At the ML-r2SCAN+rVV10 with HSE06 band edges level, Fm-3m Na2Te(111) on Fm-3m PbSe(100) shows a valence offset (film less substrate) of -0.82 eV. According to ML-r2SCAN+rVV10 with HSE06 band edges, the tetragonal PrSF(001)/tetragonal AgAlS2(101) interface (remark: 4f levels left out) has a valence offset (film less substrate) of -0.78 eV.